Estimates from a network trained on simulations for materials that may not exist.

| crystal | space group | functional | universal anisotropy index |
|---|---|---|---|
| ThCr2Si2-type NdCo2Si2 | - | ML-r2SCAN | 0.31 |
| CoPt2Pb4 | R-3m | ML-r2SCAN | 0.61 |